Estimated by a model fitted to DFT

Within ML-r²SCAN+rVV10, Ru2B3(10-11) [P63/mmc] on CdCl2(0001) [R-3m] (remark: this method failed a lab check: work of separation) is found to have an ideal work of separation (W_sep) of 0.54 J/m². Within ML-r²SCAN+rVV10, PtS2(0001) [P-3m1] on AgAlTe2(101) [I-42d] is found to have an ideal work of separation (W_sep) of 0.26 J/m². ZrAl3(001) [I4/mmm] on TlAgTe(100) [Pnma] was studied in ML-r²SCAN+rVV10 (remark: this method failed a lab check: work of separation), where its ideal work of separation (W_sep) equals 1.16 J/m². I-42d AgGaTe2(101) on Cmcm CsCuO(110) was studied in ML-r²SCAN+rVV10, where its ideal work of separation (W_sep) equals 0.34 J/m². KMgH3(110) [Pm-3m] on PrScO3(100) [Pnma] was studied in ML-r²SCAN+rVV10, where its ideal work of separation (W_sep) equals 1.93 J/m². Within ML-r²SCAN+rVV10, LaH2(111) [Fm-3m] on Ir(100) [Fm-3m] is found to have an ideal work of separation (W_sep) of 3.83 J/m². Th(100) [Fm-3m] on SrZn2P2(10-11) [P-3m1] was studied in ML-r²SCAN+rVV10 (remark: this method failed a lab check: work of separation), where its ideal work of separation (W_sep) equals 1.29 J/m². Within ML-r²SCAN+rVV10, Nb3Sn(100) [Pm-3n] on NiAl(110) [Pm-3m] is found to have an ideal work of separation (W_sep) of 3.06 J/m². Within ML-r²SCAN+rVV10, Ta6S(10-1) [C2/c] on PdAs2(110) [Pa-3] is found to have an ideal work of separation (W_sep) of 2.92 J/m². Within ML-r²SCAN+rVV10, LaBi(100) [Fm-3m] on MoSi2(001) [I4/mmm] is found to have an ideal work of separation (W_sep) of 1.68 J/m². NiSi(111) [Pnma] on HfSe3(001) [P21/m] was studied in ML-r²SCAN+rVV10 (remark: this method failed a lab check: work of separation), where its ideal work of separation (W_sep) equals 1.14 J/m². Within ML-r²SCAN+rVV10, VN(100) [Fm-3m] on CaTi2O4(001) [Cmcm] is found to have an ideal work of separation (W_sep) of 1.97 J/m². Within ML-r²SCAN+rVV10, Pm-3m YbIn(111) on P63/mmc MoS2(0001) (remark: this method failed a lab check: work of separation) is found to have an ideal work of separation (W_sep) of 1.05 J/m². Nb3Te4(10-10) [P63/m] on ZrTe2(0001) [P-3m1] was studied in ML-r²SCAN+rVV10, where its ideal work of separation (W_sep) equals 0.81 J/m². Within ML-r²SCAN+rVV10, Y2C(10-14) [R-3m] on MgTe2(100) [Pa-3] (remark: this method failed a lab check: work of separation) is found to have an ideal work of separation (W_sep) of 2.1 J/m². PtTe(0001) [R-3m] on GeF2(101) [P212121] was studied in ML-r²SCAN+rVV10 (remark: this method failed a lab check: work of separation), where its ideal work of separation (W_sep) equals 0.21 J/m².